1. Fd-3m ZnCr2O4(100) on Fm-3m Au(100): ML-r2SCAN+rVV10 (remark: this method failed a lab check) work per unit area to separate the interface into two free surfaces 1.32 J/m²
2. PtSi(011) [Pnma]/Cu2ZnGeS4(001) [I-42m] stack: ML-r2SCAN+rVV10 (remark: this method failed a lab check) work per unit area to separate the interface into two free surfaces 1.07 J/m²
3. Immm LiC(011) on P63/mmc BN(0001): ML-r2SCAN+rVV10 (remark: this method failed a lab check) work per unit area to separate the interface into two free surfaces 0.29 J/m²
4. RbTbSe2(10-11) [R-3m]/ThO2(110) [Fm-3m] stack: ML-r2SCAN+rVV10 (remark: this method failed a lab check) work per unit area to separate the interface into two free surfaces 0.55 J/m²
5. ScPd3(100) [Pm-3m]/MgI2(0001) [P-3m1] stack: ML-r2SCAN+rVV10 (remark: this method failed a lab check) work per unit area to separate the interface into two free surfaces 0.55 J/m²
6. Nb5N6(10-10) [P6_3/mcm]/TiAl(101) [P4/mmm] stack: ML-r2SCAN+rVV10 (remark: this method failed a lab check) work per unit area to separate the interface into two free surfaces 3.84 J/m²
7. P63/mmc NbSe2(0001) on I4/mcm CsN3(100): ML-r2SCAN+rVV10 (remark: this method failed a lab check) work per unit area to separate the interface into two free surfaces 0.25 J/m²
8. KNdTe2(10-14) [R-3m]/ScF3(110) [Pm-3m] stack: ML-r2SCAN+rVV10 (remark: this method failed a lab check) work per unit area to separate the interface into two free surfaces 0.67 J/m²
9. Ia-3d Y3Al5O12(110) on I41/amd Mo2N(101): ML-r2SCAN+rVV10 (remark: this method failed a lab check) work per unit area to separate the interface into two free surfaces 2.97 J/m²
10. K3Sb(0001) [P6_3/mmc]/PrSF(001) [P4/nmm] stack: ML-r2SCAN+rVV10 (remark: this method failed a lab check) work per unit area to separate the interface into two free surfaces 0.39 J/m²
11. Pm-3m LaPb3(110) on I-4 ZnAl2Te4(100): ML-r2SCAN+rVV10 (remark: this method failed a lab check) work per unit area to separate the interface into two free surfaces 0.72 J/m²
12. Ga(001) [Cmce]/TiNb3O6(10-11) [R-3] stack: ML-r2SCAN+rVV10 (remark: this method failed a lab check) work per unit area to separate the interface into two free surfaces 0.99 J/m²
13. MoP(0001) [P-6m2]/Ta2B3(010) [Cmcm] stack: ML-r2SCAN+rVV10 (remark: this method failed a lab check) work per unit area to separate the interface into two free surfaces 5.73 J/m²
14. Tl(0001) [P6_3/mmc]/BaCu2O2(112) [I4_1/amd] stack: ML-r2SCAN+rVV10 (remark: this method failed a lab check) work per unit area to separate the interface into two free surfaces 0.91 J/m²
15. ZrGeTe4(010) [Cmc2_1]/CdSiAs2(110) [I-42d] stack: ML-r2SCAN+rVV10 (remark: this method failed a lab check) work per unit area to separate the interface into two free surfaces 0.27 J/m²
16. CdCN2(11-20) [R-3m]/CsS(011) [Immm] stack: ML-r2SCAN+rVV10 (remark: this method failed a lab check) work per unit area to separate the interface into two free surfaces 0.51 J/m²